# Estimates from a network trained on simulations for possibly hypothetical materials (not calculations)

Calculations on BeTiCl4 [I-4] with ML-HSE yield a predicted band gap of 2.7 eV.
Calculations on a neutral oxygen monovacancy (V_O) in GeO6Ru2 [Cmmm, No. 65] (O-rich) with ML-r²SCAN yield a formation enthalpy of 3.7 eV.
With ML-r²SCAN, we obtain for the (11-20) surface of Ca3In(BO3)3 [R-3] (from the bulk band edges) an ionization energy of 5.0 eV.
With ML-r²SCAN, we obtain for Cu0.7Si0.21P0.09 metallic glass (remark: a learned potential made the glass) a material density of 7.0 g/cm^3.
Calculations on a (5 1 -1) slab of C14H26N2O8 [C2, No. 5] with ML-r2SCAN+rVV10 yield a surface formation energy of 0.2 J m⁻².
Calculations on a (01-18) slab of N2P2TaTi3 [R-3m, No. 166] with an ML model of the study of adsorption in HSE06 (starting from r2SCAN's structures) yield a ΔE_H* (HSE06) of -0.5 eV.
Calculations on a P21/m Ir4Si5(001) contact to Pnma BaCO3(101) with ML-r2SCAN+rVV10 with HSE06 band edges (remark: this method failed a lab check) yield an n-type Schottky barrier height of 1.8 eV.
With ML-r2SCAN+U, we obtain for Co2TiO4 (cobalt orthotitanate) [Immm, No. 71] a shear elastic modulus of 64 GPa.